Estimated by a model fitted to DFT

{"compound": "germanium-I", "system": "bismuth–ruthenium complex (Bi_Ge–Ru_Ge)", "method": "ML-estimated HSE06 hybrid DFT", "binding energy (positive if they attract) (Bi_Ge(+1) + Ru_Ge(0) + e⁻ → Bi_Ge–Ru_Ge(0)) [eV]": 0.55}
{"compound": "CaF2", "space_group": "Fm-3m", "system": "N on F's site next to Si on Ca's site", "method": "ML-HSE06 hybrid DFT", "binding energy (positive if they attract) (between neutral defects) [eV]": 8.27}